Machine-learning estimates, not calculations

## Ni(001) bonded to N-terminated antiperovskite-structured Ti3AlN(111)
estimated r²SCAN+rVV10 results
remark: this method has passed no lab check, and failed one on pairs that react
interface separation energy: 4.1 J m-2

## cubic ScPd3(100) grown on orthorhombic Ir2Si(001)
estimated r²SCAN+rVV10 results
work of separation per unit area: 3.9 J m-2

## cubic InP(110) grown on orthorhombic MgB7(010)
estimated r²SCAN+rVV10 results
work of separation per unit area: 2.7 J m-2

## CsCl-type HoHg(110) grown on cubic KHgF3(110)
estimated r²SCAN+rVV10 results
remark: this method failed a lab check: work of separation
work of separation per unit area: 3.9 J m-2

## hexagonal Nb3S4(10-10) grown on cubic antiperovskite Ca3PN(110)
estimated r²SCAN+rVV10 results
remark: this method failed a lab check: work of separation
work of separation per unit area: 2.1 J m-2

## tetragonal TaO2(100) grown on orthorhombic RuGa2(111)
estimated r²SCAN+rVV10 results
remark: this method failed a lab check: work of separation
work of separation per unit area: 1.7 J m-2

## Fd-3m YRh2(100) on Fm-3m ScS(100)
estimated r²SCAN+rVV10 results
work of separation per unit area: 2.1 J m-2

## Pcca BiGaO3(001) on Pm-3m Sr3BiN(100)
estimated r²SCAN+rVV10 results
work of separation per unit area: 1.4 J m-2

## Fm-3m DyH2(111) on I41/amd NbBO4(100)
estimated r²SCAN+rVV10 results
remark: this method failed a lab check: work of separation
work of separation per unit area: 2.4 J m-2

## trigonal Pd3P2S8(0001) grown on trigonal Ge2As2Te5(0001)
estimated r²SCAN+rVV10 results
work of separation per unit area: 0.2 J m-2

## cubic MgTe2(100) grown on orthorhombic CaSO4(010)
estimated r²SCAN+rVV10 results
work of separation per unit area: 0.5 J m-2

## Sb(0001) on Mo-ended Mo3Si(110) (A15 structure)
estimated r²SCAN+rVV10 results
remark: this method has passed no lab check, and failed one on pairs that react
interface separation energy: 3.1 J m-2

## orthorhombic Pd2B(010) grown on tetragonal W5Si3(100)
estimated r²SCAN+rVV10 results
work of separation per unit area: 3.4 J m-2

## γ′-Cu3Al(100) grown on cubic PtSn2(111)
estimated r²SCAN+rVV10 results
work of separation per unit area: 1.7 J m-2

## Pm-3n Mo3Ge(100) on Fm-3m ErSb(100)
estimated r²SCAN+rVV10 results
work of separation per unit area: 2.2 J m-2

## rhombohedral BiFeO3(11-20) grown on hexagonal WS2(0001)
estimated r²SCAN+rVV10 results
work of separation per unit area: 0.4 J m-2

## hexagonal NdGa2(0001) grown on β-BaB2O4(11-20)
estimated r²SCAN+rVV10 results
remark: this method failed a lab check: work of separation
work of separation per unit area: 1.2 J m-2

## bcc K(111) grown on trigonal SiTe2(0001)
estimated r²SCAN+rVV10 results
work of separation per unit area: 1 J m-2

## P63/mmc WB2(0001) on Pmmn RuB2(110)
estimated r²SCAN+rVV10 results
work of separation per unit area: 5.8 J m-2

## Ima2 Sr2In2O5(100) on P63mc KSnAs(10-10)
estimated r²SCAN+rVV10 results
work of separation per unit area: 1.2 J m-2

## tetragonal W2B(211) grown on hexagonal Hf5Al3N(10-10)
estimated r²SCAN+rVV10 results
work of separation per unit area: 4.3 J m-2

## CsCl-type NdCd(100) grown on M-LiTa3O8(110)
estimated r²SCAN+rVV10 results
remark: this method failed a lab check: work of separation
work of separation per unit area: 1.9 J m-2

## tetragonal CuAu(101) grown on trigonal TiSe2(0001)
estimated r²SCAN+rVV10 results
work of separation per unit area: 0.9 J m-2

## Fd-3m Ge(111) on F-43m GaAs(111)B
estimated r²SCAN+rVV10 results
work of separation per unit area: 1.6 J m-2

## rhombohedral LaCuO3(01-12) grown on cubic BeSe(110)
estimated r²SCAN+rVV10 results
remark: this method failed a lab check: work of separation
work of separation per unit area: 1.8 J m-2

## hexagonal CuScO2(11-20) grown on rhombohedral ZnSnO3(11-20)
estimated r²SCAN+rVV10 results
work of separation per unit area: 1.6 J m-2

## hexagonal Ti3Se4(10-10) grown on rhombohedral Pt3Te4(0001)
estimated r²SCAN+rVV10 results
work of separation per unit area: 1 J m-2

## hexagonal CaIn2P2(10-10) grown on cubic CuBr(110)
estimated r²SCAN+rVV10 results
work of separation per unit area: 0.4 J m-2

## monoclinic TaAs2(20-1) grown on tetragonal Nb3B2(111)
estimated r²SCAN+rVV10 results
work of separation per unit area: 3.8 J m-2

## CoAl(110) bonded to scheelite-structured SrMoO4(112)
estimated r²SCAN+rVV10 results
remark: this method failed a lab check: a work of adhesion's change between two substrates
interface separation energy: 0.9 J m-2

## hexagonal AlB2(0001) grown on trigonal SrMg2N2(0001)
estimated r²SCAN+rVV10 results
remark: this method failed a lab check: work of separation
work of separation per unit area: 1.3 J m-2

## Pnma Co2Si(100) on P-421m AgYTe2(001)
estimated r²SCAN+rVV10 results
remark: this method failed a lab check: work of separation
work of separation per unit area: 1.9 J m-2